Machine-learning estimates, not calculations

crystal	system	functional	binding energy (positive = bound) for Ca_Zr^{2-} + K_Zr^{3-} → (Ca_Zr-K_Zr)^{5-} [eV]
m-ZrO2	Ca–K complex (CaZr–KZr)	ML-estimated HSE06	-0.84